Output of a DFT surrogate for known or invented materials (not simulated directly)

ML-r2SCAN+rVV10 with HSE06 band edges gives a magnesium antisite on the tin site (MgSn) in chalcopyrite MgSnP2 (in the growth environment that most promotes this defect) (remark: further charges may be stable) a defect formation energy E^f for a mid-gap Fermi level of 1.70 eV.
ML-r2SCAN meta-GGA gives RhAl6Si2 (space group P-62m) a ΔHf of -0.24 eV atom⁻¹.
ML-r2SCAN with HSE06 band edges gives a hydrogen interstitial defect (H_{i}) in Li2Cr2In3Cu3O10 (space group P2) (in the growth environment that most promotes this defect) (remark: further charges may be stable) a defect formation energy E^f for a mid-gap Fermi level of 1.49 eV.
ML-r2SCAN meta-GGA gives Sc7Co2SnPt4 (space group Pm) a plasma energy of 2.25 eV.
ML-r2SCAN meta-GGA gives amorphous TaSiOxNy (Ta:Si = 92:8, O:N = 28:72) (remark: a learned potential made the glass) a static relative permittivity εr of 25.0.
ML-r2SCAN+rVV10 predicts that Be(0001) on TiN(110) (rock salt structure) (remark: this method failed a lab check) has an interface separation energy of 2.92 J m⁻².
ML-r2SCAN with HSE06's shift predicts that amorphous Bi0.54W0.46O2.19 (remark: a learned potential made the glass; this method failed a lab check) has an estimated E_Tauc of 3.73 eV.
ML-r2SCAN meta-GGA gives Bi4ZnO9 (space group C2/c) (temperature: 300) a direction-averaged phonon thermal conductivity of the isotopically pure crystal at room temperature from the Boltzmann transport equation with r2SCAN of 1.53 W/m·K.